Formula & Functional & Remark & Electron barrier [eV] \\
\hline
amorphous Zn$_{0.6}$B$_{0.4}$O$_{1.2}$/4H-SiC heterojunction & ML-r2SCAN with hybrid band edges & a learned potential made the glass; this method failed a lab check & -0.26 \\
amorphous Hf$_{0.6}$Si$_{0.4}$O$_{1.22}$N$_{0.52}$/GaN heterojunction & ML-r2SCAN with hybrid band edges & a learned potential made the glass; this method failed a lab check & 1.91 \\
amorphous Be$_{0.6}$Ba$_{0.4}$O$_{1.03}$N$_{0.11}$/4H-SiC heterojunction & ML-r2SCAN with hybrid band edges & a learned potential made the glass; this method failed a lab check & 0.48 \\
amorphous Ti1O1.22N0.52 on Ge & ML-r2SCAN with hybrid band edges & a learned potential made the glass; this method failed a lab check & 0.73 \\
amorphous Ca0.6Ge0.4O1.4 on monolayer MoTe2 & ML-r2SCAN with hybrid band edges & a learned potential made the glass; this method failed a lab check & 1.98 \\
amorphous Er$_{0.6}$P$_{0.4}$O$_{1.9}$/Ge heterojunction & ML-r2SCAN with hybrid band edges & a learned potential made the glass; this method failed a lab check; 4f levels left out & 3.78 \\
amorphous Si$_{0.6}$Pr$_{0.4}$O$_{1.8}$/Si heterojunction & ML-r2SCAN with hybrid band edges & a learned potential made the glass; this method failed a lab check; 4f levels left out & 2.35 \\
amorphous Si0.5Zr0.5O1.71N0.19 on monolayer WS2 & ML-r2SCAN with hybrid band edges & a learned potential made the glass; this method failed a lab check & 1.61 \\
amorphous Nd$_{0.8}$Sr$_{0.2}$O$_{1.4}$/GaN heterojunction & ML-r2SCAN with hybrid band edges & a learned potential made the glass; this method failed a lab check; 4f levels left out & 1.33 \\
amorphous HfCaO3 on 3C-SiC & ML-r2SCAN with hybrid band edges & a learned potential made the glass; this method failed a lab check & 2.82 \\
amorphous Lu1O1.29N0.14 on monolayer MoSe2 & ML-r2SCAN with hybrid band edges & a learned potential made the glass; this method failed a lab check & 2.65 \\
amorphous Ta$_{0.7}$Lu$_{0.3}$O$_{2.2}$/4H-SiC heterojunction & ML-r2SCAN with hybrid band edges & a learned potential made the glass; this method failed a lab check & 0.36 \\